Output of a DFT surrogate (not calculations).

Formula  Method  Remark  Zero-frequency dielectric constant
non-crystalline Ge–As–Se–S (5 at.% Ge, 6 at.% As, 78 at.% Se and 11 at.% S)  ML-r2SCAN  a learned potential made the glass  8.0
non-crystalline Si–Sb–Te–Se (17 at.% Si, 23 at.% Sb, 14 at.% Te and 46 at.% Se)  ML-r2SCAN  a learned potential made the glass  14.8
amorphous Si63La22Al15 oxynitride with 45% N  ML-r2SCAN  a learned potential made the glass  11.8
amorphous Se42Sn39Zn14Si5 oxide  ML-r2SCAN  a learned potential made the glass  10.7
non-crystalline SnGaSiOx (Sn:Ga:Si = 53:25:22)  ML-r2SCAN  a learned potential made the glass  11.3
non-crystalline ZrNbLaOx (Zr:Nb:La = 46:38:16)  ML-r2SCAN  a learned potential made the glass  23.6
amorphous In37Ge17As7Se39  ML-r2SCAN  a learned potential made the glass  24.2
amorphous Si42Ti38Al14Na6 oxide  ML-r2SCAN  a learned potential made the glass  9.0
non-crystalline Al-Ba-Si-O-N (cation ratio Al:Ba:Si = 45:43:12, N/(N+O) = 0.1)  ML-r2SCAN  a learned potential made the glass  11.8
non-crystalline Al-Sc-O-N (cation ratio Al:Sc = 84:16, N/(N+O) = 0.5)  ML-r2SCAN  a learned potential made the glass  11.3
non-crystalline In–Ge–Si–Se (15 at.% In, 14 at.% Ge, 8 at.% Si and 63 at.% Se)  ML-r2SCAN  a learned potential made the glass  11.0
non-crystalline gallium magnesium oxide (Mg/(Ga+Mg) = 0.2)  ML-r2SCAN  a learned potential made the glass  10.9
non-crystalline InSiYOx (In:Si:Y = 54:33:13)  ML-r2SCAN  a learned potential made the glass  12.1
non-crystalline PbTaOx (Pb:Ta = 67:33)  ML-r2SCAN  a learned potential made the glass  22.2
amorphous Zr82Al11Ir7 oxide  ML-r2SCAN  a learned potential made the glass  21.9
non-crystalline Si-Ti-O-N (cation ratio Si:Ti = 53:47, N/(N+O) = 0.43)  ML-r2SCAN  a learned potential made the glass  14.5
amorphous Hf66Al34 oxynitride with 11% N  ML-r2SCAN  a learned potential made the glass  16.8
non-crystalline AlPbBiOx (Al:Pb:Bi = 65:18:17)  ML-r2SCAN  a learned potential made the glass  13.3
amorphous Si36H46C18 at 1.956 g/cm³  ML-r2SCAN  a learned potential made the glass  7.38
non-crystalline TeNbWOx (Te:Nb:W = 65:20:15)  ML-r2SCAN  a learned potential made the glass  25.3
amorphous Si94Fe6 oxide  ML-r2SCAN  a learned potential made the glass  3.93
non-crystalline Ge–As–Sb–Te (12 at.% Ge, 32 at.% As, 5 at.% Sb and 51 at.% Te)  ML-r2SCAN  a learned potential made the glass  23.8
non-crystalline zinc gallium hafnium oxide (Ga/(Zn+Ga+Hf) = 0.11, Hf/(Zn+Ga+Hf) = 0.08)  ML-r2SCAN  a learned potential made the glass  13.2
non-crystalline Zn–Ge–Si–Se (5 at.% Zn, 5 at.% Ge, 15 at.% Si and 75 at.% Se)  ML-r2SCAN  a learned potential made the glass  7.21
amorphous Sb44Ge18S38  ML-r2SCAN  a learned potential made the glass  24.7
non-crystalline SiC (atomic ratio Si:C = 48:52, 2.598 g/cm3)  ML-r2SCAN  a learned potential made the glass  12.3
amorphous Sn32Zn29C22Hf17 oxide  ML-r2SCAN  a learned potential made the glass  13.4
non-crystalline SiBLiOx (Si:B:Li = 73:22:5)  ML-r2SCAN  a learned potential made the glass  3.90
non-crystalline HfNbOx (Hf:Nb = 68:32)  ML-r2SCAN  a learned potential made the glass  20.3
non-crystalline ZnGeWSnOx (Zn:Ge:W:Sn = 43:28:21:8)  ML-r2SCAN  a learned potential made the glass  11.0
non-crystalline Ge-O-N (N/(N+O) = 0.46)  ML-r2SCAN  a learned potential made the glass  9.4
non-crystalline hafnium magnesium tungsten oxide (Mg/(Hf+Mg+W) = 0.14, W/(Hf+Mg+W) = 0.08)  ML-r2SCAN  a learned potential made the glass  17.8